Calculated results with some random noise added

| Crystal | Case | Functional | Energy released by the reaction C_O(-2) + Mg_Hf(-2) → C_O–Mg_Hf(-4) [eV] |
|---|---|---|---|
| monoclinic HfO2 | single Mg atom replacing Hf and a single C atom replacing O side by side | approximate HSE06 | -1.57 |